formula & symmetry & system & theory & diffusion energy barrier [eV] \\
\hline
Cr$_3$Zn$_3$N & Fd$\bar{3}$m & Zn vacancy migration, path: the easiest & ML-r2SCAN on a learned potential's paths & 0.56 \\
Bi$_2$TeO$_6$ & Cmce & Te vacancy migration, ion charge: 2, path: the easiest & ML-r2SCAN on a learned potential's paths & 2.70 \\
GeSb(PO$_4$)$_3$ & R$\bar{3}$ & P vacancy migration, ion charge: 1, path: the easiest & ML-HSE06 on a learned potential's paths & 2.41 \\
ordered Ba$_{0.6}$Ca$_{0.4}$O & P1 & Ba vacancy migration, ion charge: 2, path: the easiest & ML-r2SCAN on a learned potential's paths & 1.15 \\
BaAc$_2$O$_4$ & Pnma & O interstitial migration, ion charge: -2, path: the easiest & ML-HSE06 on a learned potential's paths & 0.85 \\
LiAl & P2$_1$3 & Al interstitial migration, path: the easiest & ML-r2SCAN on a learned potential's paths & 0.27 \\
Mn2FePd3 & P4/mmm & Fe migration by the vacancy mechanism, path: the easiest & ML-r2SCAN on a learned potential's paths & 1.09 \\
MoNi$_3$ & I4/mmm & Ni vacancy migration, path: the easiest & ML-r2SCAN on a learned potential's paths & 1.33 \\
CaLa$_2$Sc$_{10}$O$_{19}$ & C2 & Ca interstitial migration, ion charge: 2, path: the easiest & ML-r2SCAN on a learned potential's paths & 1.14 \\
Ba2PbMoO6 & Fm-3m & O migration by the vacancy mechanism, charge: -2, path: the easiest & ML-r2SCAN+U on a learned potential's paths & 0.71 \\
VMnCoGa & F$\bar{4}$3m & vanadium vacancy migration, ion charge: 2, path: the easiest & ML-r2SCAN+rVV10 on a learned potential's paths & 1.72 \\
NbNiBe & Pnma & Be interstitial migration, path: the easiest & ML-r2SCAN on a learned potential's paths & 0.76 \\
Mg$_3$Rh$_4$Ir & P4/mmm & Rh interstitial migration, path: the easiest & ML-r2SCAN on a learned potential's paths & 0.26 \\
SrO & Fm-3m & O migration by the vacancy mechanism, charge: -2, path: the easiest & ML-HSE06 on a learned potential's paths & 1.58 \\
CdBeSe$_2$ & R3m & Be vacancy migration, ion charge: 2, path: the easiest & ML-HSE06 on a learned potential's paths & 1.16 \\
CaGd2O4 & Pnma & Ca migration by the vacancy mechanism, charge: 2, path: the easiest & ML-r2SCAN on a learned potential's paths & 0.82 \\